Mg12BeCd3S16 (space group C2/m), (20-1)-oriented surface by an ML model of the study of adsorption in HSE06+D4 (starting from r²SCAN+rVV10's structures) → S* adsorption energy ΔE_ads (hybrid DFT, HSE06+D4) 0.43 eV
Y3Mg2Cd (space group P-3m1), (0001) surface by ML-RPBE → Cl adsorption energy (RPBE) -2.80 eV
LaPd6Zn4 (space group Cmcm), (112)-oriented surface by an ML model of the study of adsorption in HSE06 (starting from r²SCAN+rVV10's structures) → CO adsorption energy (HSE06) -1.32 eV
Zr5Si3C (space group P63/mcm), (10-11) surface by an ML model of the study of adsorption in HSE06+D4 (starting from r²SCAN's structures) → H* adsorption energy ΔE_ads (hybrid DFT, HSE06+D4) -1.28 eV